Rough figures, taken from calculations and perturbed at random

## monoclinic HfO2 in P21/c, S on O's site next to Ta on Hf's site
approximate hybrid DFT (HSE06) results
remark: a level of S_O–Ta_Hf may be missing
pair binding energy (S_O^{0} + Ta_Hf^{0} → (S_O-Ta_Hf)^{0}, energy cost of separating the pair): 0.26 eV

## wurtzite GaN in P63mc, C on Ga's site next to O on N's site
approximate hybrid DFT (HSE06) results
pair binding energy (Fermi energy at the valence band edge, energy cost of separating the pair): 0.81 eV

## alpha-Al2O3, pair made of a C substitutional on O and interstitial H (C_O–H_i)
approximate hybrid DFT (HSE06) results
remark: C_O–H_i(+5) may not be converged; the host may rearrange around C_O–H_i(+5); C_O(+4) may not be converged
pair binding energy (C_O^{4+} + H_i^{1+} → (C_O-H_i)^{5+}, energy cost of separating the pair): -0.96 eV